Machine-learning estimates, not calculations

A defect pair of a missing oxygen atom and an interstitial beryllium atom in alpha-quartz SiO2 was studied in ML-HSE06, where its pair binding energy (> 0 is attractive) for (v_{O}-Be_{i})⁺ from v_{O}⁰ + Be_{i}⁺ equals 1.82 eV. Within surrogate HSE06, a defect pair of a cadmium substitutional on gallium and a fluorine substitutional on oxygen in monoclinic Ga1 In1 O4 Zn1 (P2/m) (chemically ordered alloy) is found to have a pair binding energy (> 0 is attractive) for (Cd_{Ga}-F_{O})⁺ from Cd_{Ga}⁰ + F_{O}⁺ of 0.34 eV. Within surrogate HSE06, a defect pair of a fluorine substitutional on oxygen and a rhenium substitutional on hafnium in monoclinic HfO2 is found to have a pair binding energy (> 0 is attractive) for (F_{O}-Re_{Hf})⁰ from F_{O}⁺ + Re_{Hf}⁻ of 0.35 eV. Within surrogate r2SCAN, N migration by the interstitial mechanism in ZrO2 (P21/c) (monoclinic, charge +1) is found to have a migration barrier of 2.26 eV.